About these data: all values are estimated by a machine-learned model of the named method and are neither calculated nor measured. Some random noise has been added.

ML-estimated r2SCAN | a substitutional Be atom placed at the Nb-on-Ge(001) interface (remark: an idealized interface) | bulk-to-interface segregation energy | -0.5 eV
Within ML-estimated HSE06, the binding energy (positive if they attract) (between neutral defects) for Te(Ge)–Nb(Ge) in diamond-cubic germanium (Fd-3m) comes to 1.1 eV.
The short answer is that the ML-estimated HSE06 binding energy (positive if they attract) (between neutral defects) for a ruthenium atom occupying a tin lattice site complexed with an antimony atom occupying an oxygen lattice site in α-tin monoxide is about 2.0 eV.
The binding energy (positive if they attract) (between neutral defects) obtained with ML-estimated HSE06 for Ag on Ge's site next to P on O's site in alpha-quartz GeO2 (P3121) is 6.2 eV.
